crystal & symmetry & theory & remark & result \\
\hline
amorphous Mg56Sb44 oxynitride with 11% N & - & an ML model of a learned potential & - & ρ 4.25 g/cm3 \\
rhombohedral ZnBAsS & R3m & ML-DFT-r2SCAN & - & isotopically pure average lattice thermal conductivity at 300 K (r2SCAN, BTE) 39 W m-1 K-1 \\
amorphous silicon aluminum oxide (Al/(Si+Al) = 0.44) & - & an ML model of a learned potential & - & ρ 2.42 g/cm3 \\
amorphous As-P-Te-Sb (26 at.% P, 23 at.% Te and 9 at.% Sb, balance As) & - & ML-r2SCAN+rVV10 & a learned potential made the glass & Young's modulus of elasticity 26.6 GPa \\